Source of all values: a machine-learned model estimating the named method's output, not calculations or measurements. Some random noise has been added.

The estimated HSE06 complex binding energy (sum of the two neutral formation energies minus that of the neutral pair) for an extra W atom between lattice sites paired with Ru on a host lattice site at nearest-neighbour distance in germanium is 1.71 eV.
What does estimated HSE06 give for the pair binding energy (energy of the isolated neutral defects minus that of the neutral pair) of one Bi atom in place of a host Zn atom as a nearest neighbour of a single Zn vacancy in wurtzite ZnO? 3.4 eV.
For the nearest-neighbour pair of the La_Si substitutional defect and one Re atom in place of a host Si atom in SiGe, the binding energy (separated minus paired, all defects neutral) expected from estimated HSE06 is about 0.9 eV.
The short answer is that the estimated HSE06 neutral-pair binding energy (positive when the pair is more stable than its separate neutral parts) for the nearest-neighbour configuration of Cr on the Ge sublattice and Cd at a site normally held by Ge in SiGe, ordered as zinc blende (the real alloy is random) is 0.56 eV.
Within estimated HSE06, the pair stabilization energy (energy saved by combining two neutral defects into a neutral complex) for the 1NN complex of interstitial Nb with the Sb_Zn substitutional defect in zinc-blende ZnS comes to 3.1 eV.
